VTi3S6 (P-1, triclinic) by ML-DFT (r2SCAN) -> elastic modulus c13 33 GPa
K5TeBrF2 (Immm, orthorhombic) by ML-r2SCAN+rVV10 shifted to the HSE06 gap -> photovoltaic efficiency limit of a 0.5 μm film from direct optical transitions 2.0 %
ZrAgGaAl (Pmmm, orthorhombic) by ML-DFT (r2SCAN) -> CIELAB lightness L* 75.0
AsS8 (P3_121, trigonal) by ML-r2SCAN+rVV10 -> volume 26.2 Å^3/atom
Y2Au6Zn (P-3m1, trigonal) by ML-DFT (r2SCAN) -> optical reflectivity R at 650 nm 73.2 %
LaCeCuO4 (P3m1, trigonal) by ML-r2SCAN+U -> energy offset of the next same-spin conduction band 0.01 eV
Sr8Mg3Pt8Rh9 (I-4m2, tetragonal) by ML-DFT (r2SCAN) -> interband ε2 at 3 eV 9.9
La3Pd4As4 (Immm, orthorhombic), neutral missing arsenic atom, As-rich chemical potentials by ML-DFT (r2SCAN) -> unrelaxed E_form 2.69 eV
Ba2In3Bi3 (Pmmm, orthorhombic) by ML-r2SCAN+rVV10 -> ρ × λ (worst axis) 24.0 ×10⁻¹⁶ Ω m²
RbY(SeO4)2 (P-3, trigonal) by ML-r2SCAN shifted to the HSE06 gap -> static refractive index n(0) 1.61
VFe4AlSi2 (R-3m, rhombohedral), magnesium incorporated on the aluminum sublattice by ML-r2SCAN with HSE06 band edges (remark: further charges may be stable) -> E_CBM - E(0/-) 1.36 eV
AgAuTeS3 (P2_1/c, monoclinic) by ML-DFT (r2SCAN) -> hole density-of-states effective mass 1.66 m0
Ga2NiIr5Pd (P-6m2, hexagonal) by ML-DFT (r2SCAN) -> speed of sound (longitudinal) 4.97 km/s
La2IrCl2 (P-3m1, trigonal) by ML-DFT (r2SCAN) -> largest atomic magnetic moment 0.089 μB
TaIr5Zn2 (I4/mmm) by ML-DFT (r2SCAN) -> net spin moment 0.000 μ_B/atom
Ba3Nb8Mo2As6Rh15 (P-62m, hexagonal) by ML-DFT (r2SCAN) -> DOS(EF) 0.514 per eV per atom